Estimates for ideal, clean interfaces

crystal & functional & remark & result \\
\hline
film of Ag(111) [Fm-3m] on HoHg(100) [Pm-3m] & ML-estimated r2SCAN+rVV10 & - & work of separation (WoS) 2.35 J m⁻² \\
Imm2 Cu2SnTe3(010) on Fm-3m VN(100) & ML-estimated r2SCAN+rVV10 & - & work of separation (WoS) 0.6 J m⁻² \\
Fm-3m Co(111) on P63/mmc PdTe(0001) & ML-estimated r2SCAN+rVV10 & - & work of separation (WoS) 2.41 J m⁻² \\
interface between Re(0001) and V2C(110) & ML-estimated r2SCAN+rVV10 & this method has passed no lab check, and failed one on pairs that react & interfacial cleavage energy 4.97 J m⁻² \\